C12H16Au3N16O2 (C2/m) by ML-r2SCAN+rVV10 → elastic constant C13 16 GPa
Ti2Co5GaB2 (P4/mbm) by ML-r²SCAN → elastic constant C13 156 GPa
orthorhombic BaCaHgSb2 (Cmc21, orthorhombic) by ML-r2SCAN+rVV10 and r2SCAN → elastic constant C13 23 GPa
monoclinic Nb6S13 (C2/m, monoclinic) by ML-r²SCAN → elastic constant C13 17 GPa